Estimated by a model fitted to DFT

monoclinic HfO2, Fe interstitial paired with a K interstitial
functional: surrogate HSE06
energy lowering upon pairing, Fe_i(+3) + K_i(+1) → Fe_i–K_i(+4): -0.49 eV

α-quartz SiO2 (P3221), F_O-Cr_i pair
functional: ML-HSE06
binding energy with pair and constituents neutral: 2.1 eV

anatase TiO2 (I41/amd), Ga_Ti-Cr_i complex
functional: ML-HSE06
reaction energy gain for Ga_Ti(-1) + Cr_i(+4) → Ga_Ti–Cr_i(+3): 0.88 eV

sapphire (Al2O3), gallium replacing aluminum complexed with vanadium in an interstitial position
functional: ML-estimated HSE06
remark: shallow levels aren't counted
charge-state transition level (+2/+3) referenced to the VBM: 2.26 eV